Values estimated by a neural network for real and hypothetical materials (not first-principles results).

Formula; Method; Volumetric mass density [g/cm³]
amorphous germanium titanium oxynitride (Ti/(Ge+Ti) = 0.21, N/(N+O) = 0.36); an ML model of a learned potential; 3.97
a-Ge0.28Si0.21As0.09Se0.42; an ML model of a learned potential; 4.00
amorphous Si59Mg34Ta7 oxynitride with 9% N; an ML model of a learned potential; 3.04
amorphous magnesium silicon niobium oxynitride (Si/(Mg+Si+Nb) = 0.35, Nb/(Mg+Si+Nb) = 0.1, N/(N+O) = 0.09); an ML model of a learned potential; 3.13
a-Ge0.04Sb0.05S0.91; an ML model of a learned potential; 2.27
a-Ge0.14As0.33Se0.28S0.25; an ML model of a learned potential; 3.67
amorphous Se65Ta35 oxide; an ML model of a learned potential; 4.75
amorphous Si54Al29Mg17 oxide; an ML model of a learned potential; 2.47
a-Ga0.09Ge0.05P0.13Se0.67S0.06; an ML model of a learned potential; 3.98
amorphous Si64Mg36 oxynitride with 16% N; an ML model of a learned potential; 2.61
a-Si0.26Se0.74; an ML model of a learned potential; 3.24
a-Ge0.08Sb0.22Se0.7; an ML model of a learned potential; 4.78
a-La0.77Si0.13Y0.06Sc0.04O1.56; an ML model of a learned potential; 5.58
amorphous As71Sc29 oxynitride with 7% N; an ML model of a learned potential; 3.80
amorphous Ge47Si10Se31Te12; an ML model of a learned potential; 4.54
amorphous Si79Mg21 oxynitride with 22% N; an ML model of a learned potential; 2.56
a-Ge0.18Si0.13Te0.69; an ML model of a learned potential; 4.89
amorphous Ge26Si21Se37S16; an ML model of a learned potential; 3.41
a-Al0.72Ta0.24Si0.04O1.76; an ML model of a learned potential; 4.43
a-Sr0.32Se0.68; an ML model of a learned potential; 4.50
a-Ge0.46Si0.07Te0.4S0.07; an ML model of a learned potential; 4.88
a-Si0.88Mg0.12O1.88; an ML model of a learned potential; 2.24
a-Ge0.11Si0.23Te0.26Se0.4; an ML model of a learned potential; 3.82
amorphous Si83Y9Al8 oxide; an ML model of a learned potential; 2.44